Calculated results with some random noise added

Al on La's site next to Al on La's site in hexagonal La2O3 [P-3m1] was studied in approximate HSE06 hybrid DFT, where its Eb (Fermi level in the middle of the gap, isolated defects minus complex) equals 0.47 eV.
The (Au_Si + S_Si) complex in silicon was studied in approximate HSE06 hybrid DFT, where its Eb (Fermi level at the conduction band minimum, isolated defects minus complex) equals 1.61 eV.
Within approximate HSE06 hybrid DFT, the (Al_Zr + N_O) complex in monoclinic zirconia (remark: Al_Zr–N_O(+4) has rearranged away from the named sites) is found to have a charge-state transition level (4+/3+) referenced to the VBM of 1.14 eV.
Within approximate HSE06 hybrid DFT, the (B_Si + C_N) complex in sinoite (disilicon dinitride oxide) (remark: B_Si–C_N can rearrange into a lower defect) is found to have an Eb ((B_Si–C_N)^2- from B_Si^- + C_N^-, isolated defects minus complex) of -1.28 eV.
Within approximate r2SCAN meta-GGA, Al migration by the interstitial mechanism in Y2O3 [Ia-3] (bixbyite, charge +1) is found to have a migration barrier for 3D diffusion of 0.74 eV.
The (Mg_B + O_N) complex in h-boron nitride [P63/mmc] was studied in approximate HSE06 hybrid DFT, where its Eb ((Mg_B–O_N)^+ from Mg_B^0 + O_N^+, isolated defects minus complex) equals 2.13 eV.
Co migration by the interstitial mechanism in GaN [P63mc] (wurtzite, charge +1, unpaired electrons: 2) was studied in approximate r2SCAN meta-GGA, where its migration barrier in the (0 0 1) plane equals 1.26 eV.
Within approximate r2SCAN meta-GGA, diffusion of the Hf_Sn-V_Sn complex in rutile tin dioxide (4- charge state) (remark: r2SCAN's barrier changed by -0.36 eV from the smaller supercell to the larger, so it may not be converged in the cell's size) is found to have a migration energy barrier along the [0 0 1] direction of 2.62 eV.
Within approximate HSE06 hybrid DFT, Al on Si's site next to C on N's site in β-Si3N4 [P63/m] is found to have a charge-state transition level (-/2-) referenced to the VBM of 3.3 eV.
Within approximate HSE06 hybrid DFT, the (Al_Si + Cl_C) complex in 4H-silicon carbide [P63mc] is found to have an Eb ((Al_Si–Cl_C)^2+ from Al_Si^- + Cl_C^3+, isolated defects minus complex) of 1.91 eV.
Sb_i diffusion in θ-alumina (1- charge state) was studied in approximate r2SCAN meta-GGA, where its migration energy barrier along the [0 1 0] direction equals 0.53 eV.
Zn on Ga's site next to a vacancy of Ga in InGaZnO4 [P2/m] (an ordered alloy) was studied in approximate HSE06 hybrid DFT (remark: the host may rearrange around Zn_Ga–v_Ga(0); the host may rearrange around Zn_Ga–v_Ga(-1)), where its charge-state transition level (0/-) referenced to the VBM equals 1.81 eV.
The (Al_Ge + Al_Ge) complex in rutile germanium dioxide [P42/mnm] was studied in approximate HSE06 hybrid DFT, where its charge-state transition level (-/2-) referenced to the VBM equals 0.65 eV.
The (Be_Ga + In_Ga) complex in gallium arsenide was studied in approximate HSE06 hybrid DFT, where its Eb ((Be_Ga–In_Ga)^- from Be_Ga^- + In_Ga^0, isolated defects minus complex) equals -0.46 eV.
Within approximate r2SCAN meta-GGA, Sb_i diffusion in magnesium oxide (1- charge state) is found to have a migration barrier for 3D diffusion of 0.58 eV.
Within approximate HSE06 hybrid DFT, the (S_O + Cu_i) complex in baddeleyite-type hafnium oxide (remark: S_O–Cu_i(+6) may not be converged; a level of S_O–Cu_i may be missing) is found to have a charge-state transition level (6+/4+) under the CBM of 5.18 eV.
Within approximate HSE06 hybrid DFT, the (Sn_C + V_C) complex in cubic diamond (carbon) is found to have an Eb ((Sn_C–V_C)^+ from Sn_C^0 + V_C^+, isolated defects minus complex) of 9.43 eV.
The (Ga_Al + N_i) complex in aluminum nitride was studied in approximate HSE06 hybrid DFT, where its Eb ((Ga_Al–N_i)^2+ from Ga_Al^0 + N_i^2+, isolated defects minus complex) equals 0.28 eV.
The (Ge_Ga + Ti_Ga) complex in beta-gallium oxide was studied in approximate HSE06 hybrid DFT, where its Eb (neutral defects, isolated defects minus complex) equals -0.27 eV.
The (Al_Hf + Si_Hf) complex in monoclinic ordered Hf0.5Zr0.5O2 [Pc] (ordered alloy) was studied in approximate HSE06 hybrid DFT (remark: some electrons of Al_Hf–Si_Hf(-3) may be the host's own), where its charge-state transition level (-/3-) referenced to the VBM equals 5.29 eV.
The (H_i + H_i) complex in hafnon (hafnium silicate) was studied in approximate HSE06 hybrid DFT, where its charge-state transition level (0/2-) referenced to the VBM equals 5.16 eV.
Within approximate HSE06 hybrid DFT, the (F_O + N_O) complex in zircon-type ZrSiO4 (remark: the host may rearrange around F_O–N_O(-2)) is found to have a charge-state transition level (0/2-) referenced to the VBM of 5.56 eV.
Within approximate HSE06 hybrid DFT, the (Si_In + Sn_In) complex in indium phosphide (remark: at or just beyond a band edge in HSE06) is found to have a charge-state transition level (2+/+) referenced to the VBM of 1.68 eV.
Within approximate HSE06 hybrid DFT, the (Mg_Si + K_i) complex in alpha-quartz silica [P3221] is found to have an Eb (Fermi level in the middle of the gap, isolated defects minus complex) of 2.56 eV.